Estimated by a model fitted to DFT

According to estimated r2SCAN+rVV10, A15 Nb3Te(111)/rhombohedral Bi2Te2Se(0001) (remark: this method failed a lab check: work of separation) has an interfacial work of separation of 2.02 J/m2. According to estimated r2SCAN+rVV10, cubic HfRu(100)/cubic YZn(100) has an interfacial work of separation of 4.39 J/m2. According to estimated r2SCAN+rVV10, cubic YPd3(110)/orthorhombic PbZrO3(001) (remark: this method failed a lab check: work of separation) has an interfacial work of separation of 1.8 J/m2. According to estimated r2SCAN+rVV10, rhombohedral PdCoO2(01-12)/monoclinic Ag2SiS3(001) (remark: this method failed a lab check: work of separation) has an interfacial work of separation of 0.64 J/m2.